| crystal | symmetry | method | result |
|---|---|---|---|
| KGdMo2O8 | C2/c | ML-r²SCAN | hole mass 4.9 m_e |
| Rb3Ca2H7 | Pm-3 | ML-r²SCAN | hole mass 3.5 m_e |
| Tl2VZn4AsO12 | Cm | ML-r2SCAN+U | hole mass 2.86 m_e |
| SrMgSbAt | I-43m | ML-r2SCAN+rVV10 | hole mass 1.16 m_e |
| K2MnI3F | Ama2 | ML-r2SCAN+U+rVV10 | hole mass 2.29 m_e |
| Na3LuN2 | P-3m1 | ML-r²SCAN | hole mass 1.69 m_e |
| Si20H16Br2 | P-1 | ML-r2SCAN+rVV10 | hole mass 1.18 m_e |
| CaCuTi(PO4)3 | R3c | ML-r²SCAN | hole mass 2.17 m_e |
| Ba2PtSe | R-3m | ML-r2SCAN+rVV10 | hole mass 1.12 m_e |
| NaGdTe2 | R-3m | ML-r2SCAN+rVV10 | hole mass 0.64 m_e |
| Ge13H13BrOSe | C2/m | ML-r2SCAN+rVV10 | hole mass 1.31 m_e |
| Ga4HCl6 | Pmn21 | ML-r2SCAN+rVV10 | hole mass 3.6 m_e |
| Ac2MoO5 | R-3c | ML-r²SCAN | hole mass 4.6 m_e |
| BaPbAl4O2(BO3)4 | P21/m | ML-r²SCAN | hole mass 12.1 m_e |
| Tc5H8Cl3MnNO | P21/c | ML-r2SCAN+rVV10 | hole mass 7.1 m_e |
| Be3TeBr4 | Cc | ML-HSE06 with spin-orbit coupling where it matters, averaged at 300 K, over all directions | mean hole mass in HSE06 1.51 mₑ |